Al2O3-SnO2-B2O3 glass (36.2 mol% Al2O3 and 8.7 mol% B2O3, balance SnO2); ML-r2SCAN with HSE06's shift (remark: a learned potential made the glass; this method failed a lab check); estimated optical gap E_opt from Tauc extrapolation: 3.5 eV